Estimates from a network trained on simulations for possibly hypothetical materials.

Calculations on a neutral Se vacancy in V5Se4 (I4/m) (Se-rich) with ML-r²SCAN yield a change in total magnetization of 0.04 μ_B.

Calculations on neutral Vac_V in pseudolyonsite (Cu3O8V2) (V-rich) with ML-r²SCAN yield a change in total magnetization of 1.07 μ_B.

Calculations on neutral V_Cr in Cr3Se4 (C2/m) (Cr-rich) with ML-r²SCAN yield a change in total magnetization of -5.06 μ_B.

With ML-r²SCAN, we obtain for a neutral Sn vacancy in Fe13Sn3 (Amm2) (Sn-rich) a change in total magnetization of 1.29 μ_B.